Rough figures, taken from calculations and perturbed at random

{"formula": "zinc-blende GaAs", "case": "interstitial H immediately neighbouring Mg occupying one Ga site", "xc": "approximate HSE06", "binding energy (positive if they attract) (Mg_Ga(-1) + H_i(+1) → Mg_Ga–H_i(0)) [eV]": 0.83}
{"formula": "GaSb", "sg": "F-43m", "case": "Ge_Ga bound to a nearest-neighbour Ga vacancy in the -2 charge state, zinc-blende", "xc": "approximate HSE06", "kinetic barrier to long-range diffusion (in all three dimensions) [eV]": 1.93}
{"formula": "monoclinic ZrO2", "case": "C on the O site paired with Sc in place of one Zr atom", "xc": "approximate HSE06", "remark": "C_O–Sc_Zr(+3) has rearranged away from the named sites", "location of ε(+5/+3) above the valence band edge [eV]": 2.64}
{"formula": "3C-SiC", "sg": "F-43m", "case": "single Al atom replacing Si next to the Al_Si substitutional defect", "xc": "approximate HSE06", "remark": "Al_Si(0) may not be converged", "neutral binding energy [eV]": 0.04}
{"formula": "zinc-blende InP", "sg": "F-43m", "case": "complex of an O_P substitution and a Si atom occupying an In site", "xc": "approximate HSE06", "stabilization energy of the pair in O_P(+1) + Si_In(+1) → O_P–Si_In(+2) [eV]": 0.18}
{"formula": "c-Si", "case": "1NN complex of the Zn-on-Si substitution with a single Se atom replacing Si", "xc": "approximate HSE06", "reaction energy gain for Se_Si(+2) + Zn_Si(-1) → Se_Si–Zn_Si(+1) [eV]": 1.99}
{"formula": "WS2", "sg": "P63/mmc", "case": "interstitial Cr diffusion, bulk 2H, charge +1, unpaired electrons: 5", "xc": "approximate r2SCAN", "migration barrier (within the (0 0 1) plane) [eV]": 0.83}
{"formula": "hexagonal La2O3", "sg": "P-3m1", "case": "yttrium replacing a lanthanum atom next to yttrium replacing a lanthanum atom", "xc": "approximate HSE06", "ε(0/-1) above the valence band maximum [eV]": 5.59}
{"formula": "TiO2", "sg": "I41/amd", "case": "C migration by the interstitial mechanism, anatase, charge +4", "xc": "approximate HSE06", "rate-limiting migration barrier (in all three dimensions) [eV]": 1.82}
{"formula": "HfZrO4", "sg": "Pc", "case": "nearest-neighbor pair of the oxygen vacancy and substitutional carbon on the oxygen sublattice, an ordered alloy", "xc": "approximate HSE06", "energy of the -2/-4 transition below the conduction band bottom [eV]": 0.11}
{"formula": "alpha-quartz SiO2", "sg": "P3221", "case": "1NN complex of a single S atom replacing O with the S_O substitutional defect", "xc": "approximate HSE06", "remark": "at or just beyond a band edge in HSE06", "E(0/-1) − E_VBM [eV]": 8.27}
{"formula": "theta-Al2O3", "case": "Ga_Al-V_Al pair", "xc": "approximate HSE06", "remark": "the host may rearrange around v_Al(+1)", "binding energy of the +1 complex [eV]": -0.63}